We used a machine-learned model to estimate what the named method would give for every value below; these are not calculations or measurements. Some random noise has been added.

Within the estimated HSE06 approximation, the defect-defect binding energy for Ba at a site normally held by Ca adjacent to Ni at an interstitial site in fluorite CaF2 (remark: all defects neutral) takes the value about 1.4 eV.
Our estimated HSE06 estimate of the pair binding energy (neutral charge states, negative if unbound) for W at an interstitial site and a single W atom replacing Si side by side in SiGe (F-43m) is 2.44 eV.
Estimated r2SCAN interface segregation energy (referenced to the dopant inside the semiconductor, negative if the best interface site attracts it) for the Ca5Ge3/Si(001) heterointerface hosting one Mn atom in an interstitial position (remark: an idealized interface): -0.5 eV.
As for the Sc interstitial bound to the dopant-decorated vacancy BV in silicon, the attachment energy (one extra neutral interstitial joining a neutral cluster, positive if bound) with estimated HSE06 comes out at 3.85 eV.
Method: estimated HSE06; property: neutral-pair binding energy (positive when the pair is more stable than its separate neutral parts); structure: a complex of one Sb atom in place of a host Al atom and a vacancy left by a missing Al atom at nearest-neighbour separation in Al2O3 (R-3c); value: 8.0 eV.
Applied to the first-neighbour pair formed by the Cd_Hf substitutional defect and one Cd atom in place of a host Hf atom in polar orthorhombic HfO2, estimated HSE06 gives the pair dissociation energy (energy needed to split the neutral pair into isolated neutral defects) as -0.4 eV.
Density functional theory with estimated r2SCAN puts the interface segregation energy (referenced to the dopant inside the semiconductor, negative if the best interface site attracts it) for a single Cl interstitial where Y5Ge3 (Mn5Si3 type) meets Si(111) (remark: an idealized interface) at -5.4 eV.
For one As atom in place of a host Si atom at the junction of Mo3Ge (A15) and SiGe(110) (remark: an idealized interface), the segregation energy per atom (most stable interface position minus a position inside the semiconductor) at the estimated r2SCAN level of theory is -0.8 eV.
